Machine-learning estimates, not calculations

ML-predicted r²SCAN+rVV10 gives B2 TiRe(100) on a tetragonal Cu2ZnSiTe4(103) substrate (remark: this method failed a lab check: work of separation) a work of separation W_sep of 3.05 J/m².
ML-predicted r²SCAN+rVV10 predicts that WC-type ZrTe(10-10) on a grossite CaAl4O7(110) substrate (remark: this method failed a lab check: work of separation) has a work of separation W_sep of 0.55 J/m².